crystal & space group & system & functional & result \\
\hline
LaCoGe & P4/nmm & - & ML-r2SCAN+rVV10 & states at Fermi level 0.362 per eV per atom \\
NaPbMnCl6 & C2 & - & ML-r2SCAN+U+rVV10 shifted to the HSE06 gap & refractive index at 589 nm (along c) 1.95 \\
orthorhombic RbCaP3O9 & Pnma, orthorhombic & - & ML-r2SCAN & distance to the next valence band 0.000 eV \\
Sc$_2$(TeO$_4$)$_3$ & R$\bar{3}$, No. 148 & at T = 300 K & ML-r2SCAN & lattice thermal conductivity (c) 5.2 W/(m K) \\
Sr$_3$Ti$_4$NiB$_8$O$_{24}$ & R$\bar{3}$c, No. 167 & - & ML-r2SCAN & isochoric specific heat at 298 K 0.629 J/(g K) \\
La$_{14}$Co$_3$Cd$_6$ & P3m1, No. 156 & - & ML-r2SCAN & highest plasma frequency 1.64 eV \\
Li$_4$NI & R$\bar{3}$m, No. 166 & - & ML-r2SCAN shifted to the HSE06 gap & refractive index at 589 nm (along c) 2.22 \\
CdTe & Pmmn, No. 59 & - & ML-r2SCAN+rVV10 shifted to the HSE06 gap & refractive index at long wavelengths 2.67 \\
GaSn$_4$Te$_5$ & Immm, No. 71 & - & ML-r2SCAN+rVV10 & cohesive energy with spin-orbit coupling 2.95 eV/atom \\
Ti$_6$H$_{20}$CoN$_2$O$_{12}$ & P$\bar{1}$, No. 2 & - & ML-r2SCAN+U+rVV10 & distance to the next conduction band of its spin 0.05 eV \\
Ge$_{12}$H$_{10}$IS$_3$O$_4$ & P$\bar{1}$, No. 2 & - & ML-r2SCAN + spin-orbit coupling & valence spin splitting 0.00 meV \\
junction between InP and In$_{0.9375}$Al$_{0.0625}$As$_{0.6875}$P$_{0.3125}$ on a (001) InP substrate & - & - & ML-HSE06 + spin-orbit coupling & estimated second layer's gap 0.76 eV \\